Estimates from a network trained on simulations for real and hypothetical materials.

Calculations on Si vacancy migration in Hf4GeSi3 (space group P21/m, monoclinic) (path: the easiest) with ML-r2SCAN on a learned potential's paths yield a migration barrier of 1.17 eV.
With ML-r2SCAN on a learned potential's paths, we obtain for Zn vacancy migration in Sc2Zn16Ge (space group R3m, rhombohedral) (path: the easiest) a migration barrier of 0.32 eV.
With ML-r2SCAN on a learned potential's paths, we obtain for Al vacancy migration in aluminium (Al) (space group P63/mmc, hexagonal) (path: the easiest) a migration barrier of 0.57 eV.
Calculations on interstitial O diffusion in TiPbO4 (space group I-4m2, tetragonal) (path: the easiest) with ML-HSE06 on a learned potential's paths yield a migration barrier of 1.27 eV.
With ML-r2SCAN on a learned potential's paths, we obtain for F migration by the vacancy mechanism in Zn2(PO4)F (space group C2/c) (charge: -1, path: the easiest) a migration barrier of 0.68 eV.
With ML-r2SCAN on a learned potential's paths, we obtain for B migration by the vacancy mechanism in Re2AlB2 (space group Cmmm) (path: the easiest) a migration barrier of 1.26 eV.
With ML-HSE06 on a learned potential's paths, we obtain for Pd vacancy migration in Rb3KPd2Te2O10 (space group Pmmn, orthorhombic) (ion charge: 2, path: the easiest) a migration barrier of 1.89 eV.
Calculations on Mg migration by the vacancy mechanism in Ca2MgMoO6 (space group P21/c) (charge: 2, path: the easiest) with ML-HSE06 on a learned potential's paths yield a migration barrier of 3.33 eV.